Estimated by a model fitted to DFT

Compound & Space group & System & Method & Remark & Result \\
\hline
monoclinic HfO2 & P21/c & Nb on Hf's site next to interstitial Hf & ML-predicted HSE & shallow levels aren't counted & (2+/3+) thermodynamic transition level above the valence band edge 3.69 eV \\
hexagonal BN & - & defect pair of C substituting for B and Si substituting for B (CB–SiB) & ML-predicted HSE & shallow levels aren't counted & (+/2+) thermodynamic transition level above the valence band edge 2.24 eV \\
alpha-Al2O3 & R-3c & defect pair of Cd substituting for Al and the O vacancy (CdAl–VO) & ML-predicted HSE & shallow levels aren't counted & (−/0) thermodynamic transition level above the valence band edge 4.1 eV \\
zinc-blende GaP & F-43m & In on Ga's site next to a vacancy of Ga & ML-HSE & - & pairing energy (neutral defects, positive if bound) 0.15 eV \\
GaSb-I & - & defect pair of a Ga-on-Sb antisite defect and the O interstitial (Ga_Sb–O_i) & estimated HSE & - & pairing energy ((Ga_Sb-O_i)[0] formed from Ga_Sb[0] + O_i[0], positive if bound) 0.77 eV \\
CoSi2 & Fm-3m & W migration by the vacancy mechanism, fluorite-type, on Si's site, paired with a vacancy of Si & ML-r²SCAN & - & migration barrier 2.35 eV \\
diamond-cubic Ge & - & defect pair of substitutional B and the Fe interstitial (B_Ge–Fe_i) & ML-predicted HSE & - & pairing energy (EF at the CBM, positive if bound) 0.2 eV \\
4H-SiC & P63mc & interstitial C next to interstitial Fe & surrogate HSE & - & pairing energy (neutral defects, positive if bound) 2.1 eV \\
α-quartz O2Si & P3221 & defect pair of C substituting for Si and Na substituting for Si (CSi–NaSi) & ML-predicted HSE & - & pairing energy ((C_Si-Na_Si)[2−] formed from C_Si[0] + Na_Si[2−], positive if bound) 1.46 eV \\
C & Fd-3m & Te-vacancy complex (TeC–VC) & ML-predicted HSE & - & pairing energy (neutral defects, positive if bound) 11.66 eV \\
zinc-blende SZn & - & vacancy-assisted diffusion of substitutional Sb on Zn sites, q = +1 & surrogate r²SCAN & - & migration barrier 1.87 eV \\
CuAu-type As2GaIn & - & defect pair of N substituting for As and Nb substituting for In (NAs–NbIn), modeled as an ordered alloy & estimated HSE & - & pairing energy ((N_As-Nb_In)[0] formed from N_As[0] + Nb_In[0], positive if bound) 0.31 eV \\
orthorhombic N2OSi2 & - & vacancy-assisted diffusion of substitutional Cl on N sites, q = +1 & ML-predicted HSE & - & migration barrier 4.84 eV \\
beta-Ga2O3 & C2/m & defect pair of Hf substituting for Ga and Hf substituting for Ga (HfGa–HfGa) & ML-HSE & - & pairing energy (neutral defects, positive if bound) -0.32 eV \\
rutile O2Ti & - & vacancy-assisted diffusion of substitutional Se on O sites, q = +2 & ML-estimated r²SCAN & - & migration barrier 1.83 eV \\
ceria (CeO2) & - & defect pair of Sb substituting for Ce and Se substituting for O (SbCe–SeO) & ML-HSE & shallow levels aren't counted & (−/+) thermodynamic transition level above the valence band edge 2.98 eV \\